Estimated by a model fitted to DFT

Compound & Space group & Case & Theory & Migration barrier [eV] \\
\hline
WS2 & P63/mmc & Nb migration by the interstitial mechanism, bulk 2H, charge +2 & ML-r2SCAN & 1.54 \\
zinc blende boron arsenide & - & diffusion of interstitial Mn, 1+ charge state & ML-HSE06 & 1.89 \\
hexagonal boron nitride & - & diffusion of interstitial Cr, neutral charge state & ML-estimated r2SCAN & 0.23 \\
C & Fd-3m & O migration by the interstitial mechanism, diamond-cubic, charge -2 & ML-predicted r2SCAN & 2.52 \\
bixbyite indium oxide & - & diffusion of interstitial Fe, 4+ charge state & estimated r2SCAN & 1.32 \\
zinc blende cadmium telluride & - & diffusion of interstitial Ge, 2+ charge state & surrogate HSE06 & 0.77 \\
zinc blende ZnS & - & diffusion of interstitial Ga, 3+ charge state & ML-estimated r2SCAN & 1.42 \\
Sc2O3 & Ia-3 & Co migration by the interstitial mechanism, bixbyite, charge +1 & estimated r2SCAN & 1.36 \\
rock salt magnesium oxide & - & vacancy-mediated Se diffusion on the O sublattice, neutral charge state & surrogate HSE06 & 4.92 \\
ZnSe & F-43m & Sn migration by the vacancy mechanism, zinc-blende, on Zn's site, paired with a vacancy of Zn, charge 0 & ML-estimated r2SCAN & 1.64 \\
diamond-cubic germanium & - & diffusion of interstitial vanadium, neutral charge state & ML-estimated r2SCAN & 0.93 \\
ZrO2 & P42/nmc & Nb migration by the vacancy mechanism, tetragonal, on Zr's site, paired with a vacancy of Zr, charge -3 & ML-predicted r2SCAN & 3.39 \\
3C-silicon carbide & - & vacancy-mediated Cd diffusion on the Si sublattice, 2+ charge state & ML-HSE06 & 5.44 \\
ZnTe & F-43m & Pd migration by the interstitial mechanism, zinc-blende, charge +1 & estimated r2SCAN & 0.2 \\
rutile germanium dioxide & - & vacancy-mediated C diffusion on the O sublattice, 2+ charge state & ML-estimated r2SCAN & 2.62 \\
HfO2 & P21/c & B migration by the interstitial mechanism, monoclinic, charge -1 & surrogate HSE06 & 1.71 \\
ordered zinc blende SiGe & - & diffusion of interstitial Co, neutral charge state & surrogate r2SCAN & 0.42 \\
GaP & F-43m & O migration by the interstitial mechanism, zinc-blende, charge -2 & ML-predicted r2SCAN & 1.8 \\
zircon-type ZrSiO4 & - & diffusion of interstitial Ag, neutral charge state & ML-HSE06 & 0.11 \\
zinc blende gallium antimonide & - & diffusion of interstitial Ge, 2+ charge state & ML-estimated r2SCAN & 1.07 \\
WC-type tantalum nitride & - & vacancy-mediated In diffusion on the N sublattice & ML-estimated r2SCAN & 5.31 \\